Machine-learning estimates, not calculations

Task: estimate the ML-predicted r²SCAN+rVV10 result for the I4/mcm Nb5Ge3(110)/Fm-3m KI(110) interface (remark: this method failed a lab check: work of separation).
Answer: work of separation 0.7 J/m²

Task: estimate the ML-predicted r²SCAN+rVV10 result for the Pm-3m SrHg(100)/Pm-3m TmAu(110) interface.
Answer: work of separation 1.7 J/m²